Crystal; Space group; Case; Functional; Energy cost of swapping two nearby atoms [eV]
Mg11Y6O3; #140; Mg–Y exchange defect, charge: 0; ML-DFT-r2SCAN; 0.9
RbMgCl3·6H2O; C2/c; Cl and Mg on each other's sites, charge: 0; ML-DFT-r2SCAN; 4.5